# A fitted model's guesses for real and hypothetical materials

Q: What does ML-r2SCAN meta-GGA give for ScFeZn2Ga2 (space group P-6m2)?
A: The universal anisotropy index A^U is 0.32.

Task: estimate the ML-r2SCAN+rVV10 result for SnP₄Se₈ (space group F-43m, No. 216).
Answer: universal anisotropy index A^U 3.9

Q: What does ML-r2SCAN meta-GGA give for ThSn2 (space group I41/amd)?
A: The universal anisotropy index A^U is 0.56.

Task: estimate the ML-r2SCAN meta-GGA result for Fe₁₂VBe₂Mn₂Sc₂ (space group P4/mmm, No. 123).
Answer: universal anisotropy index A^U 0.79

Task: estimate the ML-r2SCAN+U result for SnZn₃O₄ (space group Pmn2₁, No. 31).
Answer: universal anisotropy index A^U 0.39

Task: estimate the ML-r2SCAN meta-GGA result for MnNb₂Ti (space group I4/mmm, No. 139).
Answer: universal anisotropy index A^U 0.81

Q: What does ML-r2SCAN meta-GGA give for CrPt₅Si (space group P4/mmm, No. 123)?
A: The universal anisotropy index A^U is 0.38.

Q: What does ML-r2SCAN meta-GGA give for Ga13Y3O24 (space group P4332)?
A: The universal anisotropy index A^U is 0.181.

Q: What does ML-r2SCAN+rVV10 give for Sr₃NAg (space group C2/m, No. 12)?
A: The universal anisotropy index A^U is 2.17.

Task: estimate the ML-r2SCAN meta-GGA result for CuCo₈Hf₃ (space group R3m, No. 160).
Answer: universal anisotropy index A^U 1.53

Task: estimate the ML-r2SCAN meta-GGA result for Al₄BaYb (space group F-43m, No. 216).
Answer: universal anisotropy index A^U 0.035

Q: What does ML-r2SCAN meta-GGA give for IrPd₅ (space group P-62m, No. 189)?
A: The universal anisotropy index A^U is 0.57.

Q: What does ML-r2SCAN meta-GGA give for Fe₉SrKO₁₅ (space group R3c, No. 161)?
A: The universal anisotropy index A^U is 0.213.

Task: estimate the ML-r2SCAN meta-GGA result for AuOsGaTa₂Eu₃ (space group P4/mmm, No. 123).
Answer: universal anisotropy index A^U 0.77

Q: What does ML-r2SCAN meta-GGA give for Mo₃Si₅ (space group P2₁, No. 4)?
A: The universal anisotropy index A^U is 0.055.

Task: estimate the ML-r2SCAN meta-GGA result for Ti4GeAsN2 (space group P-6m2).
Answer: universal anisotropy index A^U 0.40

Q: What does ML-r2SCAN meta-GGA give for K₂NaIn₃C₆N₆ (space group P-31m, No. 162)?
A: The universal anisotropy index A^U is 3.8.

Q: What does ML-r2SCAN meta-GGA give for ordered Ba₀.₅Ca₀.₅MgGe (space group P-3m1, No. 164)?
A: The universal anisotropy index A^U is 0.50.

Task: estimate the ML-r2SCAN meta-GGA result for Pd₈NbTa₅Mg₉ (space group P4mm, No. 99).
Answer: universal anisotropy index A^U 1.30

Q: What does ML-r2SCAN meta-GGA give for Bi₄Zn₁₅Be₅Dy₂Nd₆ (space group Fddd, No. 70)?
A: The universal anisotropy index A^U is 0.188.

Task: estimate the ML-r2SCAN meta-GGA result for IrSnNi₄ (space group I422, No. 97).
Answer: universal anisotropy index A^U 0.51

Task: estimate the ML-r2SCAN meta-GGA result for SrFPt₂Sn (space group I-4m2, No. 119).
Answer: universal anisotropy index A^U 0.89

Q: What does ML-r2SCAN meta-GGA give for Bi₇Ni₄ZnSc₁₄Zr₂ (space group R3m, No. 160)?
A: The universal anisotropy index A^U is 0.149.

Q: What does ML-r2SCAN meta-GGA give for W₃B₂ (space group C2/m, No. 12)?
A: The universal anisotropy index A^U is 0.259.